- Fm-3m NdSb(100) on P-3m1 SrMg2Sb2(10-11): ML-r²SCAN+rVV10 with HSE06 band edges (remark: this method failed a lab check; 4f levels left out) φBn 0.9 eV
- film of V2GaC(0001) on SrAgP(10-12), lattice match 2: ML-r²SCAN+rVV10 with HSE06 band edges (remark: this method failed a lab check) φBn 0.6 eV
- Pm-3m HoMg(100) on P213 RuSi(100): ML-r²SCAN+rVV10 with HSE06 band edges (remark: this method failed a lab check; 4f levels left out) φBn 0.4 eV
- film of Nb(100) on AlAs(110): ML-r²SCAN+rVV10 with HSE06 band edges (remark: this method failed a lab check) φBn 0.9 eV
- film of NbIr3(110) on SrZn2As2(10-11): ML-r²SCAN+rVV10 with HSE06 band edges (remark: this method failed a lab check) φBn 0.5 eV
- film of CoSi2(110) on Sb2S3(100): ML-r²SCAN+rVV10 with HSE06 band edges (remark: this method failed a lab check) φBn 0.8 eV
- film of Re(0001) on Rb2ZnCl4(001): ML-r²SCAN+rVV10 with HSE06 band edges (remark: this method failed a lab check) φBn 1.7 eV
- film of Cu3Au(100) on ScAlN2(100) [wurtzite (11-20)]: ML-r²SCAN+rVV10 with HSE06 band edges (remark: this method failed a lab check) φBn 2.2 eV
- film of NiTe2(0001) on CdF2(111): ML-r²SCAN+rVV10 with HSE06 band edges (remark: this method failed a lab check) φBn 0.9 eV
- film of TiSb2(101) on BP(110): ML-r²SCAN+rVV10 with HSE06 band edges (remark: this method failed a lab check) φBn 1.2 eV
- film of cubic TaN(100) on Ca3WO6(001): ML-r²SCAN+rVV10 with HSE06 band edges (remark: this method failed a lab check) φBn 0.5 eV
- film of Ta(100) on Te(10-10): ML-r²SCAN+rVV10 with HSE06 band edges (remark: this method failed a lab check) φBn 0.4 eV
- film of rock-salt NbN(100) on GaGeTe(0001): ML-r²SCAN+rVV10 with HSE06 band edges (remark: this method failed a lab check) φBn 0.0 eV
- P-6m2 MoP(10-11) on Pnma PbCl2(001): ML-r²SCAN+rVV10 with HSE06 band edges (remark: this method failed a lab check) φBn 1.0 eV
- Pm-3m TiIr3(110) on F-43m BeS(110): ML-r²SCAN+rVV10 with HSE06 band edges (remark: this method failed a lab check) φBn 1.8 eV
- film of Hf(0001) on MoO3(100): ML-r²SCAN+rVV10 with HSE06 band edges (remark: this method failed a lab check) φBn 0.1 eV